# ML estimates for materials that may not exist

1. SrSi/CdSe (000-1) interface: ML-r2SCAN with HSE06 band edges (remark: this method failed a lab check) barrier height Φ_Bn -0.34 eV
2. Lu5Si3/AlGaN2 (000-1) interface: ML-r2SCAN with HSE06 band edges (remark: this method failed a lab check) barrier height Φ_Bn 1.56 eV
3. Nb3Te/6H-SiC (000-1) interface: ML-r2SCAN with HSE06 band edges (remark: this method failed a lab check) barrier height Φ_Bn 1.21 eV
4. HfSi2 on β-Ga2O3(-201): ML-r2SCAN with HSE06 band edges (remark: this method failed a lab check) barrier height Φ_Bn -0.23 eV
5. PtSi/GaN (000-1) interface: ML-r2SCAN with HSE06 band edges (remark: this method failed a lab check) barrier height Φ_Bn 0.70 eV
6. NbIr3/CdSe (0001) interface: ML-r2SCAN with HSE06 band edges (remark: this method failed a lab check) barrier height Φ_Bn -0.29 eV
7. V3Sn/AlP (110) interface: ML-r2SCAN with HSE06 band edges (remark: this method failed a lab check) barrier height Φ_Bn 0.63 eV
8. ScNi5 on Ge(001): ML-r2SCAN with HSE06 band edges (remark: this method failed a lab check) barrier height Φ_Bn 0.41 eV
9. ScAl3/AlN (000-1) interface: ML-r2SCAN with HSE06 band edges (remark: this method failed a lab check) barrier height Φ_Bn 1.94 eV
10. PdGa5/Ge (111) interface: ML-r2SCAN with HSE06 band edges (remark: this method failed a lab check) barrier height Φ_Bn 0.69 eV
11. WGe2/ZnO (10-10) interface: ML-r2SCAN with HSE06 band edges (remark: this method failed a lab check) barrier height Φ_Bn -0.05 eV
12. PtSb on Si(001), with segregated Zr: ML-r2SCAN with HSE06 band edges (remark: this method failed a lab check) barrier height Φ_Bn 0.55 eV
13. Nb3Sb/Si (001) interface: ML-r2SCAN with HSE06 band edges (remark: this method failed a lab check) barrier height Φ_Bn 0.37 eV
14. ZrCu5/Si (111) interface: ML-r2SCAN with HSE06 band edges (remark: this method failed a lab check) barrier height Φ_Bn 0.34 eV
15. YPb2/H-terminated diamond (111) interface: ML-r2SCAN with HSE06 band edges (remark: this method failed a lab check) barrier height Φ_Bn 4.56 eV
16. VSi2 on AlGaN2(000-1): ML-r2SCAN with HSE06 band edges (remark: this method failed a lab check) barrier height Φ_Bn 0.80 eV
17. Ru2B3/Si (111) interface: ML-r2SCAN with HSE06 band edges (remark: this method failed a lab check) barrier height Φ_Bn 0.56 eV
18. Nb4N5/AlN (0001) interface: ML-r2SCAN with HSE06 band edges (remark: this method failed a lab check) barrier height Φ_Bn 2.92 eV
19. ScSb/c-BN (110) interface: ML-r2SCAN with HSE06 band edges (remark: this method failed a lab check) barrier height Φ_Bn 2.76 eV
20. Er2Pt/AlGaN2 (10-10) interface: ML-r2SCAN with HSE06 band edges (remark: this method failed a lab check; 4f levels left out) barrier height Φ_Bn 1.79 eV
21. VB2/InGaAs2 (001) interface: ML-r2SCAN with HSE06 band edges (remark: this method failed a lab check) barrier height Φ_Bn -0.12 eV
22. VSn2 on InAlAs2(110): ML-r2SCAN with HSE06 band edges (remark: this method failed a lab check) barrier height Φ_Bn 0.66 eV
23. LaH2/CdTe (001) interface: ML-r2SCAN with HSE06 band edges (remark: this method failed a lab check) barrier height Φ_Bn -0.15 eV
24. MoNi4/CdTe (001) interface: ML-r2SCAN with HSE06 band edges (remark: this method failed a lab check) barrier height Φ_Bn 0.50 eV